Estimated by a model fitted to DFT

ML-estimated r2SCAN+rVV10 predicts that P6/mmm AlB2(10-12) on Fm-3m CrN(100) (remark: this method failed a lab check: work of separation) has a work of separation of 2.33 J/m².
ML-estimated r2SCAN+rVV10 gives an orthorhombic ZrSi$_2$(001)/orthorhombic Sr$_3$P$_4$(010) stack (remark: this method failed a lab check: work of separation) a work of separation of 1.07 J/m².
ML-estimated r2SCAN+rVV10 predicts that a cubic CoAl(110)/tetragonal SrMoO$_4$(001) stack (remark: this method failed a lab check: work of separation) has a work of separation of 0.82 J/m².
ML-estimated r2SCAN+rVV10 gives Pt(001) bonded to NbN(001) (rock salt type) (remark: this method has passed no lab check, and failed one on pairs that react) a work of separation of 3.69 J/m².
ML-estimated r2SCAN+rVV10 predicts that a cubic VH$_2$(110)/cubic SrS(100) stack (remark: this method failed a lab check: work of separation) has a work of separation of 1.11 J/m².
ML-estimated r2SCAN+rVV10 gives a cubic Cs$_2$SnCl$_6$(111)/trigonal CaMg$_2$Bi$_2$(0001) stack a work of separation of 0.51 J/m².
ML-estimated r2SCAN+rVV10 predicts that Fm-3m HoTe(100) on I4/mcm W2B(001) has a work of separation of 2.42 J/m².
ML-estimated r2SCAN+rVV10 gives a monoclinic Ni$_3$Sn$_4$(001)/cubic ThRh$_3$(100) stack a work of separation of 4.56 J/m².